HgCu3Te8 [C2/m, monoclinic], (100) slab
functional: ML-r2SCAN+rVV10
surface energy: 0.3 J/m²

Pa2I4O3 [C2/m, monoclinic]
functional: ML-r2SCAN+rVV10
energy of formation: -2.4 eV per atom

Yb3GaO6 [Cmc21], (130) surface, from the bulk band edges
functional: ML-HSE06
ionization potential: 6.8 eV

Ir2CoZrB [P4/mmm, tetragonal], interstitial Ir (Ir_i) diffusion, path: the easiest
functional: ML-r2SCAN on a learned potential's paths
migration barrier: 1.2 eV

Ba3HfO5 [Ccc2]
functional: ML-r2SCAN
bulk modulus: 80 GPa

ZnCrTiP3O12 [R3c, rhombohedral]
functional: ML-r2SCAN+U
hole mass: 5 m_e

SnNiSc [Pnma, orthorhombic], (001) slab
functional: an ML model of the study of adsorption in HSE06+D4 (starting from r2SCAN's structures)
adsorption energy of CH3 by HSE06+D4: 0.1 eV

Li on 6H-SiC(000-1)
functional: ML-r2SCAN
interface energy: 1.2 J/m²

CuScSe2 [C2/m], at 300 K
functional: ML-r2SCAN
isotopically pure lattice thermal conductivity: 2.8 W/(m K)

HfNiSn [F-43m], Al on Sn's site
functional: ML-HSE06
remark: further charges may be stable
transition level above valence band (0/-1): 0.0 eV

NbMnAs2 [Pnma], (201) surface
functional: ML-r2SCAN
surface energy: 1.1 J/m²

Pd(001)–Sc2O3(110) interface
functional: ML-r2SCAN+rVV10 with HSE06 band edges
electron barrier: 2.9 eV

CdSiAgAs3P [Cc, monoclinic], temperature: 300
functional: ML-r2SCAN
mean lattice thermal conductivity with one isotope of each element at 300 K by the Boltzmann equation in r2SCAN: 1.6 W/(m K)

Fm-3m Fe3Si(111) on P42/mnm MoO2(101)
functional: ML-r2SCAN+rVV10
remark: this method failed a lab check
work of separation: 3.3 J/m²

Gd4Ba3O9 [R32, rhombohedral]
functional: ML-DD-r2SCANH
estimated band gap: 5.5 eV

Mo3S7Se2 [Ama2, orthorhombic]
functional: ML-r2SCAN
shear modulus: 13 GPa